| formula | functional | remark | separation work [J m-2] |
|---|---|---|---|
| BL CrNi2Se3 | ML-r2SCAN+rVV10 | this method failed a lab check | 0.38 |